Estimates for ideal, clean interfaces

Formula; Theory; Remark; Result
film of cubic Co2MnSi(110) on cubic aluminum arsenide (110); estimated r2SCAN+rVV10; this method failed a lab check: work of separation; work of separation (WoS) 2.3 J/m2
Fm-3m LiCl(100) on Fm-3m BaF2(111); estimated r2SCAN+rVV10; -; work of separation (WoS) 0.5 J/m2
film of tetragonal titanium diantimonide (110) on rhombohedral Ba3P2O8(0001); estimated r2SCAN+rVV10; this method failed a lab check: work of separation; work of separation (WoS) 0.5 J/m2
film of cubic Co2MnGa(110) on tetragonal La2BiO2(101); estimated r2SCAN+rVV10; -; work of separation (WoS) 1.8 J/m2
film of triclinic magnesium pyrovanadate (001) on tetragonal bismuth oxytelluride (103); estimated r2SCAN+rVV10; -; work of separation (WoS) 0.7 J/m2
Pnma Ni2Si(100) on P21/m Zn3Mo2O9(101); estimated r2SCAN+rVV10; this method failed a lab check: work of separation; work of separation (WoS) 1.4 J/m2
Pnma Ni2Ge(100) on Fm-3m Au(110); estimated r2SCAN+rVV10; -; work of separation (WoS) 2.3 J/m2
R-3m Ti8C5(01-12) on Imm2 Cu2SnTe3(010); estimated r2SCAN+rVV10; -; work of separation (WoS) 1.7 J/m2
film of cubic lanthanum monosulfide (100) on orthorhombic thallium iodide (111); estimated r2SCAN+rVV10; this method failed a lab check: work of separation; work of separation (WoS) 0.7 J/m2
film of cubic cesium(100) on cubic CuAu3(100); estimated r2SCAN+rVV10; -; work of separation (WoS) 1.3 J/m2
film of orthorhombic barium indate (100) on cubic cadmium sulfide (110); estimated r2SCAN+rVV10; -; work of separation (WoS) 1.6 J/m2
film of tetragonal iridium oxide (100) on hexagonal Ta2AlC(0001); estimated r2SCAN+rVV10; -; work of separation (WoS) 5.6 J/m2
film of cubic calcium sulfide (100) on tetragonal magnesium fluoride (100); estimated r2SCAN+rVV10; -; work of separation (WoS) 0.4 J/m2
Pt(111) on YTaO4(010) (M′-fergusonite structure); estimated r2SCAN+rVV10; this method failed a lab check: a work of adhesion's change between two substrates; interfacial cleavage energy 0.9 J/m2
R-3m Pt3Te4(0001) on P-3m1 Ta2C(0001); estimated r2SCAN+rVV10; -; work of separation (WoS) 2.3 J/m2
film of orthorhombic dimolybdenum carbide (111) on cubic molybdenum(110); estimated r2SCAN+rVV10; -; work of separation (WoS) 4.8 J/m2